Predictions of a model fitted to DFT for known or invented materials (not first-principles results):

We ran ML-r2SCAN+rVV10 with HSE06 band edges on the cubic ZnS(111)B/MgB7(010) interface and found that its valence band lineup (film measured from the substrate) is -1.18 eV. We ran ML-r2SCAN+rVV10 with HSE06 band edges on the BaTe(100)/HfSe3(10-1) interface and found that its valence band lineup (film measured from the substrate) is -0.15 eV. We ran ML-r2SCAN+rVV10 with HSE06 band edges on I4/m CsAgO(110) on Pnma SrV2O6(100) and found that its valence band lineup (film measured from the substrate) is 2.99 eV. When P21/m HfSe3(001) on Fm-3m LiI(110) is calculated with ML-r2SCAN+rVV10 with HSE06 band edges, the valence band lineup (film measured from the substrate) is 0.36 eV.